Within ML-r2SCAN, NaTl2AsF6 (Pmmn, orthorhombic) is found to have a high-frequency relative permittivity of 2.94.
CaSc2HfS6 (R3, rhombohedral) was studied in ML-r2SCAN, where its high-frequency relative permittivity equals 6.78.
CaLa2Gd2MgSi2O12 (I4_1/acd, tetragonal) was studied in ML-HSE06, on the structure from r²SCAN+U, where its high-frequency relative permittivity equals 3.59.
Within ML-HSE06, NaLiB2Te4 (C2/m) is found to have a high-frequency relative permittivity of 6.28.
Ba35HgO36 (P3m1) was studied in ML-PBEsol+U, where its high-frequency relative permittivity equals 4.25.
CsRb3Zn2Si2Te8 (I-42m, tetragonal) was studied in ML-r²SCAN and r²SCAN+rVV10, where its high-frequency relative permittivity equals 5.72.
Ca3Sr2Fe(CO3)6 (P-1, triclinic) was studied in ML-r²SCAN+U and HSE06, where its high-frequency relative permittivity equals 2.68.
Within ML-PBE0, Y2In2PbBr10 (P3_121, trigonal) is found to have a high-frequency relative permittivity of 3.71.
KCdScTe3 (P2_1, monoclinic) was studied in ML-r2SCAN, where its optical dielectric constant calculated with r2SCAN equals 6.92.
Mg2HgZn2S5 (C2, monoclinic) was studied in ML-r²SCAN and r²SCAN+rVV10, where its high-frequency relative permittivity equals 5.07.
PdZn2F12 (P-1, triclinic) was studied in ML-HSE06, where its high-frequency relative permittivity equals 3.53.
Within ML-r2SCAN, AgHg2GaTe4 (I-42m) is found to have a high-frequency relative permittivity of 12.7.